Values estimated by a neural network for known or invented materials (not calculations).

ML-r2SCAN+rVV10 with HSE06 band edges run on Pd(111) bonded to CdF₂(110) finished: n-type Schottky barrier height = 1.4 eV
ML-DFT (r2SCAN) run on Ta₈V₃W₂ (space group Cm, #8) finished: B0 = 205 GPa
ML-DFT (r2SCAN) run on Al₃YN₄ (space group I4̄3m, #217) finished: estimated bandgap energy = 2.2 eV
ML-DFT (r2SCAN) run on DyTiSi (space group P4/nmm, #129) (remark: without LO-TO splitting) finished: top zone-centre optical mode = 339 cm-1
ML-hybrid DFT (HSE06) run on TlMnGeO4 (space group Imma) finished: estimated bandgap energy = 1.8 eV
ML-r2SCAN+rVV10 run on melt-quenched amorphous (SiO₂)₀.₇₉₄(TiO₂)₀.₁₇₅(Al₂O₃)₀.₀₃₁ (remark: a learned potential made the glass) finished: Young's modulus = 65 GPa
ML-r2SCAN+rVV10 run on TaHS₂ (space group P6₃/mmc, #194), T = 300 K finished: κ_lat without phonon-isotope scattering = 60 W/(m K)
ML-r2SCAN+rVV10 with HSE06 band edges run on film of Ti₃AlC₂(0001) on CaSnF₆(011̄2) (remark: this method failed a lab check) finished: n-type Schottky barrier height = 0.6 eV
ML-r2SCAN with HSE06 band edges run on Ca₂In/Si(111) interface (remark: this method failed a lab check) finished: n-type Schottky barrier height = 0.5 eV
ML-HSE06+SOC run on SiGe (Ge content 75%)–SiGe (Ge content 59.375%) heterointerface grown on Si(001) (remark: this method failed a lab check) finished: Ev(Si₀.₂₅Ge₀.₇₅) - Ev(Si₀.₄₀₆₂₅Ge₀.₅₉₃₇₅) = 0.2 eV
ML-DFT (r2SCAN) run on Tl₃NbO₄ (space group P6₃, #173) finished: static dielectric constant ε0 = 12
ML-HSEsol run on Bi2Sc2Al2O9 (space group Pbam) finished: estimated bandgap energy = 4.1 eV
ML-r2SCAN+U and HSE06 run on BaCo2(PO4)2 (space group R-3) finished: clamped-ion dielectric permittivity ε(∞) = 3.1
ML-DFT (r2SCAN) run on melt-quenched amorphous (MgO)₀.₉₅₈(Al₂O₃)₀.₀₄₂ (remark: a learned potential made the glass) finished: DC dielectric constant = 10
ML-r2SCAN+rVV10 run on BiSc₃O₆ (space group P2₁/m, #11) finished: effective mass of electrons = 1.5 m_0
ML-r2SCAN+rVV10 run on K₃BAs₂ (space group C2/c, #15), T = 300 K finished: κ_lat without phonon-isotope scattering = 0.8 W/(m K)